compound, space group, case, theory, remark, result
NbPtSi/InP(110) interface, -, -, ML-r2SCAN meta-GGA, -, γ_int 1.14 J m-2
ML MoTe2/Ta2Se, -, -, ML-r²SCAN+rVV10, -, unrelaxed W_sep 0.34 J m-2
cobalt telluride Co3Te4, No. 227, -, ML-r2SCAN meta-GGA, -, bulk modulus B 70 GPa
ruthenium germanide RuGe2, No. 64, -, ML-GGA-PBEsol, -, shear modulus μ 86 GPa
AlCoTePd6, P4/mmm, -, ML-PBEsol + spin-orbit coupling, -, room-temperature resistivity 29.7 μΩ-cm
ZnW8Cu3(SbO4)8, No. 1, -, ML-r²SCAN+U, -, ΔH_f -1.68 eV atom⁻¹
Fe3O4Cl, No. 13, -, ML-r2SCAN meta-GGA, without LO-TO splitting, maximum zone-center phonon frequency (no LO-TO splitting) 720 cm^-1
tantalum sulfide TaS, No. 109, (100) surface, ML-r²SCAN+rVV10, -, surface energy γ 1.17 J m-2
"crystalline Ca3Rh gate on amorphous Al2O3, with 4.5 interfacial O atoms per nm²", -, -, ML-r2SCAN meta-GGA, a learned potential made the glass, rigid work of separation 2.57 J m-2
BaMgPdAu, Amm2, -, ML-GGA-PBEsol, -, ΔH_f -0.58 eV atom⁻¹
monolayer PdS2 on VN(100), -, -, ML-r²SCAN+rVV10, -, unrelaxed W_sep 0.81 J m-2
tin tantalum niobium oxide SnTa4Nb4O21, No. 13, -, "ML-r²SCAN+rVV10, quasi-harmonic to first order", -, direction-averaged linear expansion coefficient α_L(300 K) computed with the r2SCAN functional 4.0 ppm/°C
Ag24IrGe7Te32, No. 1, -, ML-HSE06 hybrid DFT, -, predicted electronic band gap 0.09 eV
Ca6GaCu3Ni16Ge12, No. 11, "Ge–Ni exchange defect, charge: 0", ML-r2SCAN meta-GGA, -, antisite pair formation energy (nearby sites) 0.94 eV
intermetallic Sr2HfZn, No. 38, "neutral zinc vacancy (V(Zn)), μ_Zn at the Zn-rich limit", ML-r2SCAN meta-GGA, -, energy of formation 1.04 eV
Hf6Fe21Ge19Rh16 (11-1), No. 1, -, ML-r2SCAN meta-GGA, -, surface energy γ 1.73 J m-2
MnGeO3, No. 60, -, ML-r²SCAN+U and HSE06, -, ε(0) 11.8
Sn, I41/amd, dilute Ge solute, ML-r2SCAN meta-GGA, -, ΔH_sol (elemental solute reference) 0.47 eV
ZnAl4As4Se, No. 176, "aluminum on the zinc site (Al(Zn)), growth conditions most conducive to defect formation", ML-r²SCAN with HSE06 band edges, further charges may be stable, E_form (E_F at midgap) 0.20 eV
AlZr4Se8, F-43m, (111) surface, ML-r²SCAN+rVV10, -, surface energy γ 0.55 J m-2
cesium cadmium fluoride Cs3Cd2F7, No. 139, -, ML-r2SCAN meta-GGA, -, bulk modulus B 47.2 GPa
"a-Te-As (30 at.% As, balance Te)", -, -, ML-r²SCAN+D3, a learned potential made the glass, predicted band gap excluding tail states 0.93 eV
a-Al0.4Si0.39Sc0.21O1.7, -, -, ML-HSE06 hybrid DFT, a learned potential made the glass, predicted electronic gap counting tail states 5.57 eV
cerium iridium germanide CeIr3Ge, No. 221, (100) surface, ML-RPBE, -, energy of oxygen adsorption with the revised Perdew–Burke–Ernzerhof (RPBE) functional -0.15 eV